Estimates for ideal, clean interfaces

| formula | functional | remark | ideal work of separation [J/m²] |
|---|---|---|---|
| Mg (0001)/HfSi2 (111) | ML-estimated r2SCAN+rVV10 | this method has passed no lab check, and failed one on pairs that react | 1.82 |
| TaSe3 (001) [P21/m] grown on CdSe (110) [F-43m] | ML-estimated r2SCAN+rVV10 | this method failed a lab check: work of separation | 0.3 |
| Pd2Si (0001) [P-62m] grown on NbBO4 (100) [I41/amd] | ML-estimated r2SCAN+rVV10 | this method failed a lab check: work of separation | 1.25 |
| PtSi (100) [Pnma] grown on SrSiO3 (100) [C2/c] | ML-estimated r2SCAN+rVV10 | this method failed a lab check: work of separation | 1.26 |
| HfRu (111) [Pm-3m] grown on LuRh2 (111) [Fd-3m] | ML-estimated r2SCAN+rVV10 | - | 4.05 |
| FePd (001) [P4/mmm] grown on Ir3Si4 (100) [Pnma] | ML-estimated r2SCAN+rVV10 | - | 4.69 |
| FeRh (110) [Pm-3m] grown on Ti3SiC2 (0001) [P63/mmc] | ML-estimated r2SCAN+rVV10 | - | 4.3 |
| NiS (10-11) [R3m] grown on Pd (111) [Fm-3m] | ML-estimated r2SCAN+rVV10 | - | 2.54 |
| Pd4S (100) [P-421c] grown on YOF (0001) [R-3m] | ML-estimated r2SCAN+rVV10 | this method failed a lab check: work of separation | 0.52 |
| NdMg2 (111) [Fd-3m] grown on Tl (10-11) [P63/mmc] | ML-estimated r2SCAN+rVV10 | - | 1.52 |
| NiSb2 (010) [Pnnm] grown on Th (111) [Fm-3m] | ML-estimated r2SCAN+rVV10 | - | 2.32 |
| P6322 Ni3N(0001) on Pmn21 WTe2(001) | ML-estimated r2SCAN+rVV10 | - | 1.65 |